an ML model of an optimally tuned hybrid with spin-orbit coupling predicts that In7Ga7Sn3Ge3O24 [P-31m] has an estimated energy gap of 3.1 eV.
ML-HSE06 gives Na3ScPu2S6 [C2/m] an estimated energy gap of 2.4 eV.